Li2Se2O7 (P-1), (1-11) surface, from the bulk band edges by ML-r2SCAN -> valence band maximum below the vacuum level 8.6 eV
BaAlPTe (Pca2₁) by ML-HSE06 -> estimated energy gap 1.8 eV
interface of KNb₀.₇₅Sb₀.₂₅O₃ with Ba₀.₅Sr₀.₅HfO₃, coherently strained to (001)-oriented SrZrO₃ by an ML model of a dielectric-dependent hybrid+SOC (remark: this method failed a lab check) -> VBO (first layer relative to the second layer) 0.5 eV
1L α-In₂Se₃ (tetrahedral indium down) contacted by titanium nitride (100) by ML-r²SCAN+rVV10 -> rigid work of separation 0.6 J/m2
Th₄OsBi₃(001) surface (P2/c) by ML-r2SCAN -> surface formation energy 0.8 J/m2
interface of BaSn₀.₅Ge₀.₅O₃ with silver niobate, coherently strained to (001)-oriented K₀.₅Na₀.₅TaO₃ by an ML model of a dielectric-dependent hybrid+SOC (remark: this method failed a lab check) -> VBO (first layer relative to the second layer) -0.9 eV
LiTa3Os4 (I4/mmm), (105) surface by ML-r2SCAN -> work function φ 4.2 eV
Y₄CuTe₃(01-18) surface (R-3m) by ML-r²SCAN+rVV10 -> work function φ 3.2 eV
SrAl₂(PO₄)₂F₂ (P2₁2₁2₁) by ML-r2SCAN -> formation energy -3.2 eV atom⁻¹
CrMo₄O₁₅ (P1) by ML-r²SCAN+rVV10 -> conduction-band effective mass 5 m_0
BaSF (Cmce), F vacancy, in the growth that favours it most by ML-r²SCAN with HSE06 band edges (remark: further charges may be stable) -> defect formation enthalpy with the Fermi energy at midgap 1.1 eV
BeB2TiN4 (Pc) by ML-r2SCAN -> modulus of rigidity (G) 168 GPa
(H₃O)LiSO₄ (Pna2₁), Mg dopant on a Li site, in the growth that favours it most by ML-r²SCAN with HSE06 band edges (remark: further charges may be stable) -> defect formation enthalpy with the Fermi energy at midgap 1.4 eV
antimony (Sb) (R-3m), dilute solid solution of copper by ML-r²SCAN+rVV10 -> solution energy relative to the elemental solute 1.1 eV
tin telluride (SnTe) (Pnma), In dopant on a Sn site by ML-DD-RSH-CAM (remark: further charges may be stable) -> acceptor level (0/−1) above E_v 0.0 eV
Ti₂AlN (0001)/neodymium hexaboride (111) interface by ML-r²SCAN+rVV10 (remark: this method failed a lab check) -> ideal work of separation (W_sep) 4.0 J/m2
amorphous SiMgLaAlON (15.5 at.% Si, 10.8 at.% Mg, 10.3 at.% La, 6.5 at.% Al, 37 at.% O and 19.9 at.% N) by ML-r²SCAN+rVV10 (remark: a learned potential made the glass) -> mass density 4.0 g/cc
interface of BiAlO₃ with K₀.₅Ag₀.₅NbO₃, coherently strained to (001)-oriented Ba₀.₅Sr₀.₅TiO₃ by an ML model of a dielectric-dependent hybrid+SOC (remark: this method failed a lab check) -> CBO (second layer relative to the first layer) -0.2 eV
In₂Ti₄P₃(0001) surface (P-3m1) by ML-r2SCAN -> surface formation energy 0.6 J/m2
Co₅Ir₄(110) surface (I4/mmm) by ML-r2SCAN -> work function φ 4.9 eV
ZrH on 6H-SiC(0001) by ML-r²SCAN with HSE06 band edges (remark: this method failed a lab check) -> n-type Schottky barrier height 0.7 eV
Cu₁₄RuW₃O₁₉(011) surface (Cc), from the bulk band edges by ML-r2SCAN -> valence band maximum below the vacuum level 5.1 eV
Li2Si2O5 (Ccc2) by ML-r²SCAN+rVV10 -> formation energy -2.9 eV atom⁻¹
Ti3Cu4Ag2 (Cccm) by ML-r2SCAN -> formation energy 0.0 eV atom⁻¹